BrKMnMoO4 (space group C2/c, no. 15) | ML-r2SCAN | ferromagnetic stabilization energy relative to the lowest competing magnetic order -32 meV per magnetic atom
Ba2FePtO5 (space group Cm) | ML-r2SCAN+U | ferromagnetic stabilization energy relative to the lowest competing magnetic order -38 meV per magnetic atom
Cu2MgO12Ta2Ti2 (space group P222, no. 16) | ML-r2SCAN+U | ferromagnetic stabilization energy relative to the lowest competing magnetic order -4 meV per magnetic atom
CuHK2Mn2S4 (space group Pmc21, no. 26) | ML-r2SCAN | ferromagnetic stabilization energy relative to the lowest competing magnetic order -197 meV per magnetic atom